# Neural-network predictions

When Rb3Co2Br8 (R-3m) is calculated with ML-r²SCAN+U+rVV10, the mass per unit volume is 3.83 g/cm³.
When HfN4Ti5 (C2/m) is calculated with ML-r²SCAN, the mass per unit volume is 6.70 g/cm³.
When CaMgPtAu (R-3m) is calculated with ML-r²SCAN, the mass per unit volume is 9.2 g/cm³.
We ran ML-r²SCAN on Sr6Sc12Re15Sn2W12 (C2/m) and found that its mass per unit volume is 11.0 g/cm³.